Calculated results with some random noise added

Compound & Space group & Case & Theory & Remark & Eb (positive if bound) for B_Ga (q = 0) + Va_Ga (q = 0) ⇌ (B_Ga-Va_Ga) (q = 0) [eV] \\
\hline
wurtzite GaN & P63mc & B on Ga's site next to a vacancy of Ga & approximate HSE & B_Ga–v_Ga can rearrange into a lower defect & 0.51 \\